Estimated by a model fitted to DFT

[ML-estimated r2SCAN+rVV10] TiN(001) on rock salt-structured VN(001) (remark: this method has passed no lab check, and failed one on pairs that react): interfacial cleavage energy = 1.34 J/m^2
[ML-estimated r2SCAN+rVV10] fcc Cu(110) grown on tetragonal AgInSe2(101) (remark: this method failed a lab check: work of separation): work of separation (WoS) = 1.62 J/m^2
[ML-estimated r2SCAN+rVV10] orthorhombic CuTe(001) grown on monoclinic Te2O5(10-1) (remark: this method failed a lab check: work of separation): work of separation (WoS) = 0.27 J/m^2
[ML-estimated r2SCAN+rVV10] rhombohedral ScCl3(0001) grown on palmierite-type Ba3P2O8(0001): work of separation (WoS) = 0.19 J/m^2
[ML-estimated r2SCAN+rVV10] cubic ZrIr3(100) grown on tetragonal Pt3Ge(101): work of separation (WoS) = 4.65 J/m^2
[ML-estimated r2SCAN+rVV10] Pm-3m FeCo(110) on P63/mmc Cd(0001): work of separation (WoS) = 2.24 J/m^2
[ML-estimated r2SCAN+rVV10] B2 TiTc(110) grown on tetragonal TiAl3(112): work of separation (WoS) = 4.44 J/m^2
[ML-estimated r2SCAN+rVV10] hexagonal ScB2(10-11) grown on cubic PmPo(100): work of separation (WoS) = 1.73 J/m^2
[ML-estimated r2SCAN+rVV10] P4/mbm Mo3B2(201) on Imm2 Cu2SnTe3(010): work of separation (WoS) = 2.22 J/m^2
[ML-estimated r2SCAN+rVV10] C2/m Ni3Sn4(20-1) on Cmcm YGe3(010): work of separation (WoS) = 2.41 J/m^2
[ML-estimated r2SCAN+rVV10] TiN(001) on Ti-ended Ti2GaC(0001) (211 MAX structure) (remark: this method has passed no lab check, and failed one on pairs that react): interfacial cleavage energy = 2.99 J/m^2
[ML-estimated r2SCAN+rVV10] P63/mmc Pt2B(0001) on Fd-3m LaRu2(110): work of separation (WoS) = 3.66 J/m^2
[ML-estimated r2SCAN+rVV10] SiC(111)A (F-43m) grown on cubic CdS(110): work of separation (WoS) = 1.73 J/m^2
[ML-estimated r2SCAN+rVV10] monoclinic TaS3(10-2) grown on cubic V3Sb(110): work of separation (WoS) = 3.74 J/m^2
[ML-estimated r2SCAN+rVV10] tetragonal Sr2TiO4(001) grown on rhombohedral RbLaO2(10-14): work of separation (WoS) = 1.34 J/m^2
[ML-estimated r2SCAN+rVV10] Pa-3 CuS2(100) on Pm-3m SrHg(110): work of separation (WoS) = 1.87 J/m^2